# Output of a DFT surrogate (not calculations)

Task: estimate the ML-r²SCAN+rVV10 result for amorphous W-Si-O (cation ratio W:Si = 72:28) (remark: a learned potential made the glass).
Answer: Young's modulus E 40.3 GPa

Task: estimate the ML-r²SCAN result for amorphous Fe44Si36La11Sc9 (remark: a learned potential made the glass; the modulus is about 15% above a fully relaxed glass's).
Answer: Young's modulus E 106 GPa

Q: What does ML-r²SCAN give for amorphous W63Ni13P24 (remark: a learned potential made the glass; the modulus is about 15% above a fully relaxed glass's)?
A: The Young's modulus E is 211 GPa.

Q: What does ML-r²SCAN+rVV10 give for amorphous ITZO (Sn:In:Zn = 47:30:23) (remark: a learned potential made the glass)?
A: The Young's modulus E is 116 GPa.

Q: What does ML-r²SCAN+rVV10 give for amorphous tantalum-boron (52 at.% Ta and 48 at.% B, 2.282 g/cc) (remark: a learned potential made the glass)?
A: The Young's modulus E is 293 GPa.

Task: estimate the ML-r²SCAN+rVV10 result for amorphous Si68Al15B11Ge6 oxide (remark: a learned potential made the glass).
Answer: Young's modulus E 62 GPa

Task: estimate the ML-r²SCAN+rVV10 result for amorphous Ti-doped P$_2$O$_5$ (6 cation % Ti) (remark: a learned potential made the glass).
Answer: Young's modulus E 58 GPa

Task: estimate the ML-r²SCAN+rVV10 result for amorphous Nb79Zr18Mg3 oxynitride with 36% N (remark: a learned potential made the glass).
Answer: Young's modulus E 126 GPa

Task: estimate the ML-r²SCAN+rVV10 result for amorphous Si$_{28.7}$B$_{7.6}$O$_{53.5}$N$_{10.2}$ (remark: a learned potential made the glass).
Answer: Young's modulus E 74 GPa

Q: What does ML-r²SCAN give for amorphous iron-nickel-yttrium (78 at.% Fe, 15 at.% Ni and 7 at.% Y) (remark: a learned potential made the glass; the modulus is about 15% above a fully relaxed glass's)?
A: The Young's modulus E is 123 GPa.

Task: estimate the ML-r²SCAN result for amorphous molybdenum-nickel (67 at.% Mo and 33 at.% Ni) (remark: a learned potential made the glass; the modulus is about 15% above a fully relaxed glass's).
Answer: Young's modulus E 169 GPa

Task: estimate the ML-r²SCAN+rVV10 result for amorphous Al61W21La18 oxynitride with 46% N (remark: a learned potential made the glass).
Answer: Young's modulus E 129 GPa

Task: estimate the ML-r²SCAN+rVV10 result for amorphous germanium-tellurium-selenium (28 at.% Ge, 45 at.% Te and 27 at.% Se) (remark: a learned potential made the glass).
Answer: Young's modulus E 18.5 GPa

Task: estimate the ML-r²SCAN+rVV10 result for amorphous Zn51Sn33Ga16 oxide (remark: a learned potential made the glass).
Answer: Young's modulus E 112 GPa

Task: estimate the ML-r²SCAN+rVV10 result for amorphous Zn38Sc32In30 oxide (remark: a learned potential made the glass).
Answer: Young's modulus E 110 GPa

Q: What does ML-r²SCAN+rVV10 give for amorphous germanium-antimony-tellurium (5 at.% Ge, 58 at.% Sb and 37 at.% Te) (remark: a learned potential made the glass)?
A: The Young's modulus E is 25.4 GPa.

Q: What does ML-r²SCAN+rVV10 give for amorphous Ca42N30H28 at 2.492 g/cm³ (remark: a learned potential made the glass)?
A: The Young's modulus E is 82 GPa.

Q: What does ML-r²SCAN+rVV10 give for amorphous silicon-carbon-oxygen-hydrogen (8 at.% Si, 60 at.% C, 15 at.% O and 17 at.% H, 1.950 g/cc) (remark: a learned potential made the glass)?
A: The Young's modulus E is 109 GPa.

Task: estimate the ML-r²SCAN+rVV10 result for amorphous As51Se49 (remark: a learned potential made the glass).
Answer: Young's modulus E 16.1 GPa

Q: What does ML-r²SCAN+rVV10 give for amorphous Zn38Si33Ga29 oxide (remark: a learned potential made the glass)?
A: The Young's modulus E is 82 GPa.

Q: What does ML-r²SCAN give for amorphous iron-cobalt-gold-silicon (64 at.% Fe, 18 at.% Co, 10 at.% Au and 8 at.% Si) (remark: a learned potential made the glass; the modulus is about 15% above a fully relaxed glass's)?
A: The Young's modulus E is 135 GPa.

Q: What does ML-r²SCAN+rVV10 give for amorphous Nb41C39H20 at 2.102 g/cm³ (remark: a learned potential made the glass)?
A: The Young's modulus E is 185 GPa.

Task: estimate the ML-r²SCAN+rVV10 result for amorphous (Zr$_{0.77}$Hf$_{0.15}$Ge$_{0.08}$)O$_2$ (remark: a learned potential made the glass).
Answer: Young's modulus E 137 GPa

Task: estimate the ML-r²SCAN+rVV10 result for amorphous nitrogen-sulfur (21 at.% N and 79 at.% S, 2.422 g/cc) (remark: a learned potential made the glass).
Answer: Young's modulus E 31.0 GPa

Q: What does ML-r²SCAN+rVV10 give for amorphous Sn-Ge-Zn-In-O (cation ratio Sn:Ge:Zn:In = 36:25:20:19) (remark: a learned potential made the glass)?
A: The Young's modulus E is 103 GPa.

Task: estimate the ML-r²SCAN+rVV10 result for amorphous silicon-tellurium-selenium (30 at.% Si, 28 at.% Te and 42 at.% Se) (remark: a learned potential made the glass).
Answer: Young's modulus E 13.3 GPa

Q: What does ML-r²SCAN+rVV10 give for amorphous Zn57Ge19W17In7 oxide (remark: a learned potential made the glass)?
A: The Young's modulus E is 73 GPa.

Task: estimate the ML-r²SCAN+rVV10 result for amorphous Zr-Hf-La-O (cation ratio Zr:Hf:La = 45:35:20) (remark: a learned potential made the glass).
Answer: Young's modulus E 125 GPa

Task: estimate the ML-r²SCAN+rVV10 result for amorphous Si$_{32.6}$Ba$_{2.3}$Al$_{1.9}$B$_{1.9}$O$_{36.7}$N$_{24.5}$ (remark: a learned potential made the glass).
Answer: Young's modulus E 116 GPa

Q: What does ML-r²SCAN+rVV10 give for amorphous (Si$_{0.93}$Ge$_{0.07}$)O$_2$ (remark: a learned potential made the glass)?
A: The Young's modulus E is 66 GPa.

Task: estimate the ML-r²SCAN+rVV10 result for amorphous silicon-antimony-tellurium-sulfur (11 at.% Si, 35 at.% Sb, 31 at.% Te and 23 at.% S) (remark: a learned potential made the glass).
Answer: Young's modulus E 19.0 GPa

Task: estimate the ML-r²SCAN+rVV10 result for amorphous Ta-La-Hf-O (cation ratio Ta:La:Hf = 44:38:18) (remark: a learned potential made the glass).
Answer: Young's modulus E 94 GPa